* PrCN2F (Cmcm), (100) surface plane, from the bulk band edges: ML-r2SCAN (remark: 4f levels left out) IP 5.25 eV
* Mo3Ge (100) on top of cubic LaAlO3 (100), fit 2: ML-r²SCAN+rVV10 with HSE06 band edges (remark: this method failed a lab check) electron barrier height 1.05 eV